Panel (b): BaNiIn, room-temperature ML-estimated Debye temperature θ_D 167 K.
Actually the ML-estimated electron effective mass of In₂CdSe₀.₀₈S₃.₉₂ is 0.121 m0.